This document contains no calculations or measurements, only machine-learned estimates of what each named method would give. Some random noise has been added.

Based on ML-estimated r2SCAN, the relaxed film-substrate work of separation for a layer of Sn (100) on a substrate of rock salt-type KCl (001) with Zr at a coverage of 0.83 ML sandwiched between them (remark: not checked against measurements) is estimated at 0.1 J m-2.
We consider a cluster of one Sn substituted next to a vacancy in elemental silicon with an interstitial C atom attached, for which the ML-estimated HSE06 sequential binding energy (energy with which the preformed neutral cluster holds one further neutral interstitial) is about 5.4 eV.
The ML-estimated HSE06 prediction for the binding energy of the complex for neutral defects (energy released on pairing) of the S self-interstitial adjacent to the Na interstitial (Sᵢ–Naᵢ) in cubic ZnS is 2.4 eV.
[ML-estimated r2SCAN] The interface segregation energy for an interstitial Zn atom at the interface of Si (001) with an overlayer of Ca₅Ge₃ (remark: an idealized interface) is about -1.43 eV.
Density functional theory with ML-estimated r2SCAN+rVV10 puts the impurity-modified work of separation for a layer of Cu (111) on a substrate of rutile-type RuO₂ (110) with 0.40 ML of Mn sandwiched between them (remark: this method has passed no lab check, and failed one on pairs that react) at 2.2 J m-2.
For reference, the ML-estimated HSE06 complex binding energy (positive if bound) for neutral pair from neutral constituents for a boron–fluorine defect pair (B_Y–F_O) in cubic O3Y2 is about 1.08 eV.
At the ML-estimated HSE06 level, the binding energy (positive if they attract) (between neutral defects) for the S_{O}–Pd_{i} center in hexagonal La2O3 (P-3m1, trigonal) is 0.3 eV.
Turning to a barium–molybdenum defect pair (Ba(Si)–Mo(Si)) in diamond cubic silicon (Fd-3m), the ML-estimated HSE06 pairing energy for neutral defects (isolated defects minus complex) amounts to 2.1 eV.
With ML-estimated HSE06, the binding energy E_b (positive if bound) for neutral pair from neutral constituents for a B_Ge-Sn_Si pair in zinc-blende SiGe (an ordered alloy) is 0.3 eV.
The ML-estimated r2SCAN+rVV10 value of the interfacial work of separation for Mg (0001) deposited over Ti at 0.82 monolayer coverage on CrB-type YSi (010) (remark: this method has passed no lab check, and failed one on pairs that react) is 2.31 J m-2.
